{"formula": "CdxMg1−xTe (x = 0.125)/Hg0.5Mg0.5Se0.4375Te0.5625 heterojunction, (001) orientation, at the in-plane lattice constant of MgTe", "xc": "ML-HSE06 + SOC", "predicted energy gap of Cd0.125Mg0.875Te [eV]": 2.76}
{"formula": "MgS/CdxMg1−xS (x = 0.125) heterojunction, (110) orientation, at the in-plane lattice constant of GaAs", "xc": "ML-HSE06 + SOC", "predicted energy gap of MgS [eV]": 4.54}
{"formula": "GaP1−xSbx (x = 0.625)/InxGa1−xAs (x = 0.8125) heterojunction, (001) orientation, at the in-plane lattice constant of InP", "xc": "ML-HSE06 + SOC", "predicted energy gap of GaP0.375Sb0.625 [eV]": 0.94}
{"formula": "ZnxCd1−xSe (x = 0.4375)/Hg0.6875Cd0.1875Mg0.125S0.875Se0.125 heterojunction, (001) orientation, at the in-plane lattice constant of Al0.5625Ga0.4375As0.25Sb0.75", "xc": "ML-HSE06 + SOC", "predicted energy gap of Zn0.4375Cd0.5625Se [eV]": 1.60}